Output of a DFT surrogate for known or invented materials (not calculations)

## Mg0.5Cd0.5Te/CdTe0.6875S0.3125 heterojunction, pseudomorphic on ZnTe(001)
ML-HSE06 + spin-orbit coupling results
predicted band gap Eg of CdS0.3125Te0.6875: 1.11 eV